Sr15Sn(CN2)16 (R3m) / ML-GW (G0W0 from HSE06) / predicted band gap: 5.37 eV
half-Heusler HoAuSn(110) on orthorhombic Zn2SnO4(101) [spinel (111)] / ML-r2SCAN+rVV10 with HSE06 band edges (remark: 4f levels left out) / valence offset (film less substrate): 3.15 eV
GdAl3(110) surface (Pm-3m) / ML-RPBE / work function: 3.71 eV
Ca3Ga2P4 (C2/c) / ML-r2SCAN / mean lattice thermal conductivity with one isotope of each element at 300 K by the Boltzmann equation in r2SCAN: 2.28 W/(m K)
4H-SiC channel with an In0.8Zn0.2O1.4 dielectric / ML-r2SCAN with hybrid band edges (remark: a learned potential made the glass; this method failed a lab check) / electron barrier: -1.85 eV
a-Ga18.8In17.2Sc4O60 / ML-r2SCAN (remark: a learned potential made the glass) / static dielectric constant: 14.3
Ti2TcPd(112) surface (P4/mmm) / ML-r2SCAN / surface energy: 2.37 J/m²
BaSnO3/YScxIn1−xO3 (x = 0.5) heterostructure on a (001) GdScO3 substrate / an ML model of a dielectric-dependent hybrid + SOC (remark: this method failed a lab check) / hole barrier from the first layer into the second: -0.68 eV